Estimates for ideal, clean interfaces

Ag(110) (Fm-3m) with a LaRh(001) (Cmcm) overlayer was studied in estimated r2SCAN+rVV10, where its work of separation equals 2.05 J/m². Within estimated r2SCAN+rVV10, P4/n SrBr2(100) on P42/mnm CoF2(101) is found to have a work of separation of 0.63 J/m². Within estimated r2SCAN+rVV10, ScVO₄(101) (I4₁/amd) with an Er(10-11) (P6₃/mmc) overlayer (remark: this method failed a lab check: work of separation) is found to have a work of separation of 2.76 J/m². Within estimated r2SCAN+rVV10, Fd-3m HfMo2(100) on I4/mmm CsAuCl3(001) (remark: this method failed a lab check: work of separation) is found to have a work of separation of 1.22 J/m². P63/mmc Os(0001) on Ibam Ba2ZnSb2(010) was studied in estimated r2SCAN+rVV10 (remark: this method failed a lab check: work of separation), where its work of separation equals 1.83 J/m². ZrB₂(0001) (P6/mmm) with a Zr₂Ni(110) (I4/mcm) overlayer was studied in estimated r2SCAN+rVV10, where its work of separation equals 7.36 J/m². 4H SiC(11-20) with an Y₂C(10-14) (R-3m) overlayer was studied in estimated r2SCAN+rVV10 (remark: this method failed a lab check: work of separation), where its work of separation equals 3.24 J/m². Within estimated r2SCAN+rVV10, BN(0001) (P6₃/mmc) with a CsF(100) (Fm-3m) overlayer is found to have a work of separation of 0.21 J/m². LaRh₂(110) (Fd-3m) with a ZrB₁₂(110) (Fm-3m) overlayer was studied in estimated r2SCAN+rVV10, where its work of separation equals 4.18 J/m². HfZrO₄(001) (P-1) [baddeleyite (001)] with a NbN(100) (Fm-3m) overlayer was studied in estimated r2SCAN+rVV10 (remark: this method failed a lab check: work of separation), where its work of separation equals 1.78 J/m². Within estimated r2SCAN+rVV10, CuAl(001) (C2/m) with a FeB(110) (Pnma) overlayer is found to have a work of separation of 3.13 J/m². Pm-3m Ni3Ge(111) on Pm-3m FeNi3(111) was studied in estimated r2SCAN+rVV10, where its work of separation equals 4.56 J/m². Ta₂Ni(110) (I4/mcm) with a Ni₃Ge(111) (Pm-3m) overlayer was studied in estimated r2SCAN+rVV10, where its work of separation equals 5.3 J/m². CaHCl(001) (P4/nmm) with a Sn(100) (I4₁/amd) overlayer was studied in estimated r2SCAN+rVV10 (remark: this method failed a lab check: work of separation), where its work of separation equals 0.23 J/m². Within estimated r2SCAN+rVV10, Ta₄N₅(001) (I4/m) with a TiSe(10-10) (P6₃/mmc) overlayer is found to have a work of separation of 1.1 J/m². Within estimated r2SCAN+rVV10, P-3m1 Pr2O2S(0001) on I41/a ZrGeO4(001) is found to have a work of separation of 1.27 J/m². Within estimated r2SCAN+rVV10, Nb₅N₆(10-12) (P6₃/mcm) with a TaN(11-20) (P-6m2) overlayer is found to have a work of separation of 2.76 J/m². Li(111) (Im-3m) with a NiB(010) (Cmcm) overlayer was studied in estimated r2SCAN+rVV10, where its work of separation equals 2.31 J/m². Within estimated r2SCAN+rVV10, InAs(110) (F-43m) with an AlInAs₂(100) (P-4m2) [zincblende (110)] overlayer is found to have a work of separation of 1.59 J/m². Sn(100) on an Y₂Si₂O₇(111) (thortveitite structure) substrate was studied in estimated r2SCAN+rVV10 (remark: this method failed a lab check: a work of adhesion's change between two substrates), where its work of separation equals 0.54 J/m². K(110) on OsO2(101) (rutile structure) was studied in estimated r2SCAN+rVV10 (remark: this method has passed no lab check, and failed one on pairs that react), where its work of separation equals 1.16 J/m². NdOCl(001) (P4/nmm) with a Pt(111) (Fm-3m) overlayer was studied in estimated r2SCAN+rVV10 (remark: this method failed a lab check: work of separation), where its work of separation equals 0.55 J/m². P6/mmm ZrB2(0001) on Pm-3m Cu3Au(110) was studied in estimated r2SCAN+rVV10, where its work of separation equals 3.73 J/m². Within estimated r2SCAN+rVV10, LaRh(001) (Cmcm) with a NiSi₂(111) (Fm-3m) overlayer is found to have a work of separation of 2.65 J/m². Cd(0001) on Zr-ended Zr2SnC(0001) (211 MAX structure) was studied in estimated r2SCAN+rVV10 (remark: this method has passed no lab check, and failed one on pairs that react), where its work of separation equals 2.65 J/m². Within estimated r2SCAN+rVV10, AlN(10-10) (P6₃mc) with a Li₃Sb(111) (Fm-3m) overlayer is found to have a work of separation of 1.27 J/m². CdBr₂(0001) (P6₃mc) [4H polytype] with a Cr₃C(010) (Pnma) overlayer was studied in estimated r2SCAN+rVV10 (remark: this method failed a lab check: work of separation), where its work of separation equals 0.75 J/m². Within estimated r2SCAN+rVV10, WC(10-10) (P-6m2) with a TiW(100) (Fd-3m) [bcc (100)] overlayer is found to have a work of separation of 5.27 J/m². Within estimated r2SCAN+rVV10, K(110) on a Re-terminated ReB₂(0001) (rhenium diboride structure) substrate (remark: this method has passed no lab check, and failed one on pairs that react) is found to have a work of separation of 1.1 J/m². Within estimated r2SCAN+rVV10, V(110) on a B-terminated ZrB₂(0001) (aluminium diboride structure) substrate (remark: this method has passed no lab check, and failed one on pairs that react) is found to have a work of separation of 6.8 J/m². LaSeF(10-10) (P6₃/mmc) with a Ba₂SnO₄(001) (I4/mmm) overlayer was studied in estimated r2SCAN+rVV10, where its work of separation equals 0.81 J/m². Within estimated r2SCAN+rVV10, Ba₃SiO₅(112) (I4/mcm) with a LaAlO₃(10-14) (R-3c) overlayer is found to have a work of separation of 0.68 J/m².